Estimates from a network trained on simulations for materials that may not exist.

Th3Ce3O11 (Pm); ML-r²SCAN+U; K_0: 151 GPa
Ir2CrMo2B3 (P3m1), (0001) surface plane; ML-r²SCAN; γ_surf: 2.2 J m-2
amorphous SiO2/HfO2 with an oxide layer of 75% Ga and 25% Y; ML-r²SCAN (remark: a learned potential made the glass; this method failed a lab check; the HfO2 is largely crystalline); Vth change: -0.03 V
amorphous Ga54Zn46 oxide; ML-r²SCAN+rVV10 (remark: a learned potential made the glass); gravimetric density: 5.3 g cm⁻³
Ge3Si (P-4m2), B atom occupying a Ge lattice site; an ML model of the study of a defect (r²SCAN, against HSE06's band edges) (remark: further charges may be stable); formation energy of the defect with the Fermi level at mid-gap, under growth conditions that favour it: 0.6 eV
NaBe2(BO3)F2 (C2), Na migration by the vacancy mechanism, charge: 1, path: the easiest; ML-HSE06 on a learned potential's paths; activation energy for migration: 0.7 eV
Mg2La/zinc oxide (000-1); ML-r²SCAN; γ_int: -6.9 J m-2
In2MgAg2O5 (Cm), (010) surface plane; ML-r²SCAN; γ_surf: 1.1 J m-2
xenon difluoride (101) (I4/mmm)/lithium phosphide (0001) (P6_3/mmc) stack; ML-r²SCAN+rVV10 with HSE06 band edges; valence band offset E_v(XeF2) − E_v(Li3P): -2.4 eV
MgCl2 (I41/amd), Mg migration by the vacancy mechanism, charge: 2, path: the easiest; ML-r²SCAN on a learned potential's paths; activation energy for migration: 0.6 eV
junction between aluminum antimonide and AlxGa1−xSb (x = 0.875), strained to AlAs0.75Sb0.25 (001); ML-HSE06 + spin-orbit coupling (remark: this method failed a lab check); conduction band offset E_c(Al0.875Ga0.125Sb) − E_c(AlSb): 0.0 eV
Ca2N2I (C2/c); ML-r²SCAN; K_0: 47 GPa
ML bismuth oxybromide supported on graphite; ML-r²SCAN+rVV10 with HSE06 band edges (remark: this method failed a lab check); E_c − E_F at the interface: -0.2 eV
Sr3Zr2O7 (Cmc21), temperature: 300; ML-r²SCAN; mean κ_lat at 300 K with no phonon–isotope scattering (r2SCAN phonon BTE): 2.3 W/(m K)
Pm-3m YbHg(110) on P42/mnm TiO2(100); ML-r²SCAN+rVV10 with HSE06 band edges (remark: this method failed a lab check); E_c − E_F at the interface: 0.5 eV
Ba3Sr4Sc4Cu2NiPd (P4mm); ML-r²SCAN; plasma frequency: 2.0 eV
Si/Si0.8125Ge0.1875 on In0.125Ga0.875P(110); ML-HSE06 + spin-orbit coupling (remark: this method failed a lab check); conduction band offset E_c(Si0.8125Ge0.1875) − E_c(Si): 0.1 eV
Ti2AlLiO6 (R3), neutral vacant O site, μ_O at the O-rich limit; ML-PBE0; E_f: 6.1 eV
CuPd(110) on top of yttrium monosilicide (111); ML-r²SCAN+rVV10 (remark: this method failed a lab check); work of separation W_sep: 3.2 J m-2
ML α-In2Se3 (tetrahedral indium down) supported on nickel(100); ML-r²SCAN+rVV10 with HSE06 band edges (remark: this method failed a lab check); E_c − E_F at the interface: 0.2 eV
junction between β-AlxIn1−xGaO3 (x = 0.75) and β-Al1.25In0.5Ga0.25O3, strained to β-Ga2O3 (010); an ML model of a dielectric-dependent hybrid + spin-orbit coupling (remark: this method failed a lab check); conduction band offset E_c(β-Al1.25In0.5Ga0.25O3) − E_c(β-Al0.75In0.25GaO3): -0.1 eV
BiAuAg6 (P4/mmm); ML-r²SCAN; shear elastic modulus: 20 GPa
a-InTe (atomic ratio In:Te = 43:57); ML-r²SCAN with HSE06's shift (remark: a learned potential made the glass; this method failed a lab check); estimated Tauc band gap: 0.9 eV
junction between InxAl1−xP (x = 0.9375) and aluminum antimonide, strained to Zn0.52Cd0.48Se (110); ML-HSE06 + spin-orbit coupling (remark: this method failed a lab check); valence band offset E_v(In0.9375Al0.0625P) − E_v(AlSb): -1.0 eV
junction between In0.25Al0.375Ga0.375As and indium antimonide, strained to MgTe (001); ML-HSE06 + spin-orbit coupling (remark: this method failed a lab check); conduction band offset E_c(InSb) − E_c(In0.25Al0.375Ga0.375As): 0.4 eV
Au6Ag9In4Ti2 (P4/mmm); ML-r²SCAN; electron-phonon resistivity at 300 K: 27 micro-ohm cm
Tl2RbI3 (P-3m1), (10-11) surface plane; ML-r²SCAN; VBM depth below vacuum: 5.6 eV
FeV6AlTi (R3m); ML-r²SCAN; K_0: 159 GPa
Ag2HF3 (Immm); ML-r²SCAN+rVV10; electron effective mass m*: 0.5 m₀
ZnGeS3 (Cmcm), H interstitial, growth conditions most conducive to defect formation; ML-r²SCAN with HSE06 band edges (remark: further charges may be stable); formation energy (E_F = E_g/2): 0.7 eV
RbCs2TbN2O8 (P-3m1), (21-32) surface; ML-r²SCAN; γ_surf: 0.3 J m-2
MgHf4O9 (C2/m), (40-3) surface; ML-r²SCAN; VBM depth below vacuum: 7.0 eV